| Crystal | Functional | Remark | Mass density [g/cm³] |
|---|---|---|---|
| amorphous In0.6Zn0.18Zr0.13Sn0.09Ox | ML-r2SCAN+rVV10 | a learned potential made the glass | 6.47 |
| amorphous Al77Si18Zr5 oxynitride with 45% N | ML-r2SCAN+rVV10 | a learned potential made the glass | 3.24 |
| amorphous Ga–Te–S (4 at.% Ga, 86 at.% Te and 10 at.% S) | ML-r2SCAN+rVV10 | a learned potential made the glass | 5.47 |
| amorphous ZrScYOx (Zr:Sc:Y = 79:11:10) | ML-r2SCAN+rVV10 | a learned potential made the glass | 5.34 |
| amorphous Ta–Ge–Te (8 at.% Ta, 65 at.% Ge and 27 at.% Te) | ML-r2SCAN+rVV10 | a learned potential made the glass | 5.89 |
| amorphous Y71Ti29 oxide | ML-r2SCAN+rVV10 | a learned potential made the glass | 4.87 |
| amorphous Si0.39Ta0.38Al0.12Ge0.11Ox | ML-r2SCAN+rVV10 | a learned potential made the glass | 4.58 |
| amorphous Co–Ta–Ge–B (15 at.% Co, 5 at.% Ta, 49 at.% Ge and 31 at.% B) | ML-r²SCAN | a learned potential made the glass | 6.57 |
| amorphous Si0.57Na0.34B0.09Ox | ML-r2SCAN+rVV10 | a learned potential made the glass | 2.30 |
| amorphous Al0.73La0.21Ba0.06Ox | ML-r2SCAN+rVV10 | a learned potential made the glass | 4.12 |
| amorphous Nb20Sb12Te68 | ML-r2SCAN+rVV10 | a learned potential made the glass | 5.70 |
| amorphous Zr0.71Ta0.24Lu0.05Ox | ML-r2SCAN+rVV10 | a learned potential made the glass | 6.41 |
| amorphous HfMgOx (Hf:Mg = 96:4) | ML-r2SCAN+rVV10 | a learned potential made the glass | 9.39 |
| amorphous Ge–Te–S (30 at.% Ge, 38 at.% Te and 32 at.% S) | ML-r2SCAN+rVV10 | a learned potential made the glass | 4.30 |
| amorphous Si–Te–Se (33 at.% Si, 17 at.% Te and 50 at.% Se) | ML-r2SCAN+rVV10 | a learned potential made the glass | 3.53 |
| amorphous Si59B41 oxynitride with 65% N | ML-r2SCAN+rVV10 | a learned potential made the glass | 2.52 |
| amorphous aluminum boron oxynitride (Al0.54B0.46O1.306N0.129) | ML-r2SCAN+rVV10 | a learned potential made the glass | 2.63 |
| amorphous Fe49Lu20Ta19Zr12 oxide | ML-r2SCAN+rVV10 | a learned potential made the glass | 6.93 |
| amorphous Ga–Ge–Te (11 at.% Ga, 38 at.% Ge and 51 at.% Te) | ML-r2SCAN+rVV10 | a learned potential made the glass | 5.43 |
| amorphous Ge–Te–Se (61 at.% Ge, 16 at.% Te and 23 at.% Se) | ML-r2SCAN+rVV10 | a learned potential made the glass | 5.13 |
| amorphous ScYOx (Sc:Y = 51:49) | ML-r2SCAN+rVV10 | a learned potential made the glass | 4.55 |
| amorphous Ni78Hf15Mo7 | ML-r²SCAN | a learned potential made the glass | 10.70 |
| amorphous La0.54Nb0.46Ox | ML-r2SCAN+rVV10 | a learned potential made the glass | 5.59 |
| amorphous Ti60Hf22Ta18 oxide | ML-r2SCAN+rVV10 | a learned potential made the glass | 6.04 |
| amorphous silicon barium oxynitride (Si0.67Ba0.33O0.684N0.657) | ML-r2SCAN+rVV10 | a learned potential made the glass | 3.93 |
| amorphous La51Ti37Zr12 oxide | ML-r2SCAN+rVV10 | a learned potential made the glass | 5.45 |
| amorphous Te0.48Sn0.28Zn0.24Ox | ML-r2SCAN+rVV10 | a learned potential made the glass | 5.79 |
| amorphous W–As–Te (15 at.% W, 35 at.% As and 50 at.% Te) | ML-r2SCAN+rVV10 | a learned potential made the glass | 5.98 |
| amorphous Bi54Ti32Nb14 oxide | ML-r2SCAN+rVV10 | a learned potential made the glass | 6.91 |
| amorphous InSiAlOx (In:Si:Al = 79:11:10) | ML-r2SCAN+rVV10 | a learned potential made the glass | 6.10 |
| amorphous Ga–Ge–Se (32 at.% Ga, 23 at.% Ge and 45 at.% Se) | ML-r2SCAN+rVV10 | a learned potential made the glass | 4.92 |
| amorphous Al0.5Ga0.37W0.13Ox | ML-r2SCAN+rVV10 | a learned potential made the glass | 4.58 |